# ML estimates for possibly hypothetical materials (not first-principles results)

Pt12In3Bi [P4/mmm, tetragonal] | ML-r²SCAN | plasma frequency ωp: 2.6 eV
ZrTi2S6 [P-31m, trigonal] | ML-HSE06 | optical permittivity ε_opt: 10
Li3AlIn2Ge3Te12 [Pmmm, orthorhombic] | ML-HSE06 | predicted band gap Eg: 1.2 eV
Mn2O3 [C2/c] | ML-r²SCAN+U and HSE06 | static k value: 14